SrMn2PN [Cmcm, No. 63] by ML-HSE => high-frequency dielectric constant 10.7
Be14B14PbO36 [P-1, No. 2] by ML-r²SCAN => total (electronic + ionic) dielectric constant 7.4
SiAlON glass (21.9 at.% Si, 17.9 at.% Al, 39.1 at.% O and 21.1 at.% N) by ML-r²SCAN+rVV10 (remark: a learned potential made the glass) => formation energy -2.33 eV/atom
Ca2MgSb2 [Cmc2_1, No. 36], missing calcium atom (V_Ca), in the growth that favours it most by ML-r²SCAN+rVV10 with HSE06 band edges (remark: further charges may be stable) => ΔH_f (E_F = E_VBM + E_g/2) 1.16 eV
bilayer HfTiSe4 by ML-r²SCAN+rVV10 (remark: this method failed a lab check) => work of adhesion (W_ad) 0.306 J m⁻²
LuMgAsO [P4/nmm], (102) surface by ML-r²SCAN => VBM depth below vacuum 3.87 eV
amorphous Mg0.7Al0.3O0.84N0.21 on monolayer MoSe2 by ML-r²SCAN with hybrid band edges (remark: a learned potential made the glass; this method failed a lab check) => conduction band discontinuity (Mg0.7Al0.3O0.84N0.21 minus MoSe2) 2.18 eV
Ti2Ga/ZnO(10-10) by ML-r²SCAN with HSE06 band edges (remark: this method failed a lab check) => barrier height Φ_Bn -0.28 eV